Pt(100) (Fm-3m)/RuAl(100) (Pm-3m) / ML-r2SCAN+rVV10 / shortest distance across: 2.54 Å